At the ML-r²SCAN+rVV10 with HSE06 band edges level, Li₂Te(111) (Fm3̄m) on an As₂Se₃(010) (P2₁/c) substrate shows a valence band offset ΔEv (positive if lower in As₂Se₃) of 0.69 eV. At the ML-r²SCAN+rVV10 with HSE06 band edges level, BN(100) (F4̄3m) on a Mn₃InO(110) (Pm3̄m) substrate shows a valence band offset ΔEv (positive if lower in Mn₃InO) of -1.35 eV. At the ML-r²SCAN+rVV10 with HSE06 band edges level, SrS(100) (Fm3̄m) on an InN(112̄0) (P6₃mc) substrate shows a valence band offset ΔEv (positive if lower in InN) of -0.56 eV. At the ML-r²SCAN+rVV10 with HSE06 band edges level, ZnSe(110) (F4̄3m) on a LaFeO₃(100) (Pnma) substrate shows a valence band offset ΔEv (positive if lower in LaFeO₃) of 1.78 eV.